Machine-learning estimates, not calculations

At the ML-predicted r2SCAN+rVV10 level, I-4 Ni3P(101) on Fddd RuGa2(010) (remark: this method failed a lab check: work of separation) shows a work of separation W_sep of 3.29 J m⁻².